At the ML-r²SCAN+rVV10 with HSE06 band edges level, an Ag3PO4 (110) (P-43n)/BaTe2 (112) (I4/mcm) stack shows a valence band offset ΔE_v (positive if lower in BaTe2) of -1.6 eV.
At the ML-r²SCAN+rVV10 with HSE06 band edges level, an AgInS2 (110) (I-42d)/IrAs3 (100) (Im-3) stack, fit 2 shows a valence band offset ΔE_v (positive if lower in IrAs3) of -1.4 eV.
At the ML-r²SCAN+rVV10 with HSE06 band edges level, a Ge4As2Te7 (0001) (R-3m)/KAuO2 (011) (Pmmm) stack shows a valence band offset ΔE_v (positive if lower in KAuO2) of 1.8 eV.
According to ML-r²SCAN+rVV10 with HSE06 band edges, a GaSe (0001) (P-6m2)/CdCN2 (01-12) (R-3m) stack has a valence band offset ΔE_v (positive if lower in CdCN2) of 0.1 eV.
At the ML-r²SCAN+rVV10 with HSE06 band edges level, a MgSe (100) (Fm-3m)/GeAsSe (001) (Pnna) stack shows a valence band offset ΔE_v (positive if lower in GeAsSe) of 0.8 eV.
At the ML-r²SCAN+rVV10 with HSE06 band edges level, a LiZnP (110) (F-43m)/TaON (100) (P21/c) stack shows a valence band offset ΔE_v (positive if lower in TaON) of 2.4 eV.
According to ML-r²SCAN+rVV10 with HSE06 band edges, a Cu2ZnGeSe4 (001) (I-42m)/HgCdTe2 (001) (P-4m2) [zincblende (100)] stack has a valence band offset ΔE_v (positive if lower in HgCdTe2) of 0.0 eV.
According to ML-r²SCAN+rVV10 with HSE06 band edges, a CaO (100) (Fm-3m)/InP (111)A (F-43m) stack, fit 3 has a valence band offset ΔE_v (positive if lower in InP) of -2.2 eV.